These notes report only estimates from a machine-learned model of what the named methods would give, not calculations or measurements. Some random noise has been added.

Result for Mg on Ge's site next to interstitial W in diamond-cubic Ge (Fd-3m), ML-estimated HSE06 hybrid DFT level, pair binding energy (neutral pair from neutral constituents, isolated defects minus complex): about 1.81 eV.
For the complex binding energy for neutral defects (isolated defects minus complex) of the Ti–Sb complex (Ti_i–Sb_Si) in silicon, ML-estimated HSE06 hybrid DFT yields 0.83 eV.
Note that the ML-estimated HSE06 hybrid DFT binding energy Eb (isolated defects minus complex) for neutral defects for the (Ag_i + Ta_i) complex in diamond cubic Si (No. 227) is about 0.54 eV.
ML-estimated HSE06 hybrid DFT predicts the association energy for neutral pair from neutral constituents (isolated defects minus complex) for the yttrium–sulfur complex (Y$_\text{Ge}$–S$_\text{Si}$) in zinc-blende Si$_{0.5}$Ge$_{0.5}$ (ordered mixed crystal) to be 3.1 eV.
Our ML-estimated HSE06 hybrid DFT estimate of the E$_{b}$ (isolated defects minus complex) for neutral defects for the ($\mathrm{F_{Ge}}$–$\mathrm{Nb_{i}}$) defect complex in zinc blende Si$_{0.5}$Ge$_{0.5}$ (ordered arrangement of the alloy atoms) is 2.2 eV.
We consider a nearest-neighbor Sr(Ge)–Ca(Ge) pair in Ge, for which the ML-estimated HSE06 hybrid DFT binding energy (positive if they attract) (between neutral defects) is 2.65 eV.
The ML-estimated HSE06 hybrid DFT data give the sequential binding energy (energy with which the preformed neutral cluster holds one further neutral interstitial) for the complex formed when an extra Zn atom between lattice sites joins the vacancy-centred Be4V cluster in diamond cubic Si (Fd-3m) as 2.68 eV.
If ML-estimated HSE06 hybrid DFT is used for a vacancy of Ge next to Cr on Ge's site in diamond-cubic Ge (Fd-3m), the resulting binding energy of the complex (positive if bound) for neutral defects is 1.5 eV.
The ML-estimated HSE06 hybrid DFT functional places the incremental binding energy (separate cluster and interstitial minus the combined complex, all neutral) for Pd at an interstitial site trapped by the vacancy-dopant cluster Be4V in diamond-cubic germanium (Fd-3m, cubic) at about 2.4 eV.
ML-estimated HSE06 hybrid DFT puts the cumulative binding energy for a cluster of one P and two B substituted next to a vacancy in diamond cubic silicon (remark: all defects neutral) at 2.86 eV.
ML-estimated HSE06 hybrid DFT puts the binding energy (neutral defects, positive if bound) for a vacancy–Cr defect pair (V(Si)–Crᵢ) in zinc-blende SiGe (long-range-ordered alloy) at 2.4 eV.
The ML-estimated HSE06 hybrid DFT prediction for the pair binding energy (positive if bound) for neutral defects of fluorine replacing silicon next to chromium replacing germanium in zinc blende Si0.5Ge0.5 (modeled as an ordered alloy) is 2.0 eV.
If ML-estimated HSE06 hybrid DFT is used for the (Na_i + Sc_i) complex in diamond cubic silicon, the resulting binding energy of the complex for neutral pair from neutral constituents (positive if bound) is about 0.9 eV.
In the ML-estimated HSE06 hybrid DFT description of silicon containing interstitial Cl attached to the Bi2V complex, the interstitial detachment energy (cost of moving the added interstitial far from the cluster, all species neutral) is 3.1 eV.
